Surrogate-model predictions

ML-predicted HSE06 gives a vanadium atom occupying a silicon lattice site neighboring a palladium atom occupying a carbon lattice site in 4H-SiC (space group P63mc) an E_bind for (Pd_C-vanadium_Si)^2- formed from Pd_C^1- + vanadium_Si^1- (energy released on pairing) of 0.83 eV.